Estimates from a network trained on simulations for known or invented materials (not calculations)

* lead(001)–titanium dioxide (110) (brookite structure) interface: ML-r2SCAN+rVV10 (remark: this method failed a lab check) ideal work of separation 0.5 J m-2
* tantalum(110)–yttrium disilicate (111) (thortveitite structure) interface: ML-r2SCAN+rVV10 (remark: this method failed a lab check) ideal work of separation 1.7 J m-2
* silver(111)–B-terminated dimolybdenum boride (001) (CuAl2 structure) interface: ML-r2SCAN+rVV10 (remark: this method failed a lab check) ideal work of separation 2.4 J m-2
* CuAu(101)–Sn-terminated zirconium tin carbide (0001) (211 MAX structure) interface: ML-r2SCAN+rVV10 (remark: this method failed a lab check) ideal work of separation 2.4 J m-2
* magnesium(0001)–Ti-terminated titanium tin carbide (0001) (211 MAX structure) interface: ML-r2SCAN+rVV10 (remark: this method failed a lab check) ideal work of separation 2.7 J m-2
* platinum(111)–TaN-terminated tantalum nitride (0001) (ε-TaN structure) interface: ML-r2SCAN+rVV10 (remark: this method failed a lab check) ideal work of separation 2.6 J m-2
* iridium(111)–lithium phosphate (110) (lithiophosphate structure) interface: ML-r2SCAN+rVV10 (remark: this method failed a lab check) ideal work of separation 0.7 J m-2
* zinc(0001)–zinc metatitanate (10−14) (ilmenite structure) interface: ML-r2SCAN+rVV10 (remark: this method failed a lab check) ideal work of separation 0.6 J m-2
* cerium(001)–calcium titanate (100) (orthorhombic perovskite structure) interface: ML-r2SCAN+rVV10 (remark: this method failed a lab check) ideal work of separation 1.9 J m-2
* ruthenium(0001)–disilicon dinitride oxide (010) (sinoite structure) interface: ML-r2SCAN+rVV10 (remark: this method failed a lab check) ideal work of separation 2.5 J m-2
* tin(100)–lead fluoride (111) (fluorite structure) interface: ML-r2SCAN+rVV10 (remark: this method failed a lab check) ideal work of separation 0.4 J m-2
* Zn(0001) on PbF2(110) (fluorite structure): ML-r2SCAN+rVV10 (remark: this method failed a lab check) ideal work of separation 0.4 J m-2
* niobium(110)–molybdenum mononitride (10−10) (δ-MoN structure) interface: ML-r2SCAN+rVV10 (remark: this method failed a lab check) ideal work of separation 4.2 J m-2
* In(101) on ZrC(001) (rock salt structure): ML-r2SCAN+rVV10 (remark: this method failed a lab check) ideal work of separation 1.6 J m-2
* indium(101)–magnesium fluoride (101) (rutile structure) interface: ML-r2SCAN+rVV10 (remark: this method failed a lab check) ideal work of separation 0.3 J m-2
* Pt3Sn(111)–dinickel boride (112) (CuAl2 structure) interface: ML-r2SCAN+rVV10 (remark: this method failed a lab check) ideal work of separation 3.5 J m-2
* Al3Sc(111) on Ti-ended Ti2SC(0001) (211 MAX structure): ML-r2SCAN+rVV10 (remark: this method failed a lab check) ideal work of separation 3.5 J m-2
* tungsten(110)–yttrium phosphate (100) (zircon structure) interface: ML-r2SCAN+rVV10 (remark: this method failed a lab check) ideal work of separation 1.0 J m-2
* titanium nitride (001)–yttrium hexaboride (111) (calcium hexaboride structure) interface: ML-r2SCAN+rVV10 (remark: this method failed a lab check) ideal work of separation 1.3 J m-2
* magnesium(0001)–lithium oxide (111) (antifluorite structure) interface: ML-r2SCAN+rVV10 (remark: this method failed a lab check) ideal work of separation 0.3 J m-2
* calcium(111)–gallium oxide (010) (β-gallia structure) interface: ML-r2SCAN+rVV10 (remark: this method failed a lab check) ideal work of separation 2.8 J m-2
* antimony(0001)–dimolybdenum carbide (111) (ζ-Fe2N structure) interface: ML-r2SCAN+rVV10 (remark: this method failed a lab check) ideal work of separation 2.0 J m-2
* titanium(0001)–tantalum pentoxide (110) (B-type pentoxide structure) interface: ML-r2SCAN+rVV10 (remark: this method failed a lab check) ideal work of separation 3.0 J m-2
* Pt3Sn(111)–niobium disilicide (11−21) (C40 structure) interface: ML-r2SCAN+rVV10 (remark: this method failed a lab check) ideal work of separation 3.5 J m-2
* Ir(001) on MoB(112) (α-MoB structure): ML-r2SCAN+rVV10 (remark: this method failed a lab check) ideal work of separation 5.3 J m-2
* Pt3Sn(111)–lanthanum scandate (100) (orthorhombic perovskite structure) interface: ML-r2SCAN+rVV10 (remark: this method failed a lab check) ideal work of separation 1.3 J m-2
* thallium(0001)–Ti-terminated titanium tin carbide (0001) (211 MAX structure) interface: ML-r2SCAN+rVV10 (remark: this method failed a lab check) ideal work of separation 2.5 J m-2
* W(110) on WSi2(101) (molybdenum disilicide structure): ML-r2SCAN+rVV10 (remark: this method failed a lab check) ideal work of separation 4.6 J m-2
* iridium(001)–palladium monosilicide (011) (MnP structure) interface: ML-r2SCAN+rVV10 (remark: this method failed a lab check) ideal work of separation 4.4 J m-2
* Rh(111) on VC(001) (rock salt structure): ML-r2SCAN+rVV10 (remark: this method failed a lab check) ideal work of separation 3.6 J m-2
* Ir(111) on MoC(10−11) (tungsten carbide structure): ML-r2SCAN+rVV10 (remark: this method failed a lab check) ideal work of separation 4.6 J m-2
* platinum(111)–Zr-terminated zirconium diboride (0001) (aluminium diboride structure) interface: ML-r2SCAN+rVV10 (remark: this method failed a lab check) ideal work of separation 6.0 J m-2